Surrogate-model predictions

We ran estimated r2SCAN+rVV10 on HfRu(110) on Mo₅Si₃(110) and found that its work of separation is 4.1 J m⁻².
When HfSi(001) on W₅Si₃(110) is calculated with estimated r2SCAN+rVV10, the work of separation is 3.7 J m⁻².
We ran estimated r2SCAN+rVV10 on Sr₂B₂O₅(001) on AlN(11-20) and found that its work of separation is 1.4 J m⁻².
We ran estimated r2SCAN+rVV10 on Ce(111)/ZrN(001) (remark: this method has passed no lab check, and failed one on pairs that react) and found that its work of separation is 2.4 J m⁻².
When Im-3m Fe(111) on Pm-3n W(111) is calculated with estimated r2SCAN+rVV10, the work of separation is 6.4 J m⁻².
When Cd(0001) on YbIn(111) is calculated with estimated r2SCAN+rVV10, the work of separation is 1.5 J m⁻².
When Sr₂Nb₅O₉(001) on PtGeSe(010) is calculated with estimated r2SCAN+rVV10 (remark: this method failed a lab check: work of separation), the work of separation is 1.5 J m⁻².
We ran estimated r2SCAN+rVV10 on ZrRh₃(111) on AlGaAs₂(100) [zincblende (110)] (remark: this method failed a lab check: work of separation) and found that its work of separation is 2.8 J m⁻².
When Ag₂BaGeS₄(001) on KI(100) is calculated with estimated r2SCAN+rVV10, the work of separation is 0.4 J m⁻².
We ran estimated r2SCAN+rVV10 on Fm-3m Rh(111) on Fm-3m PtSn2(111) and found that its work of separation is 2.7 J m⁻².
We ran estimated r2SCAN+rVV10 on Fm-3m NiSi2(110) on Fddd Sc2S3(001) (remark: this method failed a lab check: work of separation) and found that its work of separation is 0.9 J m⁻².
When P63/mmc Zn(0001) on Pm-3m PrCd(111) is calculated with estimated r2SCAN+rVV10, the work of separation is 1.8 J m⁻².
We ran estimated r2SCAN+rVV10 on Hf(0001) on RuAl₂(001) (remark: this method failed a lab check: work of separation) and found that its work of separation is 3.9 J m⁻².
When BaNb₄O₆(100) on Ti₃AlN(100) is calculated with estimated r2SCAN+rVV10, the work of separation is 4.3 J m⁻².
We ran estimated r2SCAN+rVV10 on Rh(001)/Ca-terminated CaTiO₃(010) (remark: this method failed a lab check: a work of adhesion's change between two substrates) and found that its work of separation is 1.3 J m⁻².
When Ga(010)/α-cristobalite-structured SiO₂(101) is calculated with estimated r2SCAN+rVV10 (remark: this method failed a lab check: a work of adhesion's change between two substrates), the work of separation is 0.2 J m⁻².
When ScAl₃(100) on La₂O₂S(01-11) is calculated with estimated r2SCAN+rVV10 (remark: this method failed a lab check: work of separation), the work of separation is 1.2 J m⁻².
We ran estimated r2SCAN+rVV10 on Pd(001)/V-terminated V₃Si(111) (remark: this method has passed no lab check, and failed one on pairs that react) and found that its work of separation is 4.7 J m⁻².
We ran estimated r2SCAN+rVV10 on Fm-3m Pd(100) on Pa-3 MgTe2(100) (remark: this method failed a lab check: work of separation) and found that its work of separation is 2.1 J m⁻².
When hexagonal C(0001) on ZnTe(111)B is calculated with estimated r2SCAN+rVV10 (remark: this method failed a lab check: work of separation), the work of separation is 0.2 J m⁻².
When Zr(10-11) on HfS₂(0001) is calculated with estimated r2SCAN+rVV10 (remark: this method failed a lab check: work of separation), the work of separation is 2.3 J m⁻².
We ran estimated r2SCAN+rVV10 on Ni(100) on TaON(100) (remark: this method failed a lab check: work of separation) and found that its work of separation is 1.7 J m⁻².
We ran estimated r2SCAN+rVV10 on Ba₃SnO(110) on Ta₂N(10-10) and found that its work of separation is 1.6 J m⁻².
We ran estimated r2SCAN+rVV10 on Fm-3m LuS(100) on Fd-3m HfMo2(111) and found that its work of separation is 2.6 J m⁻².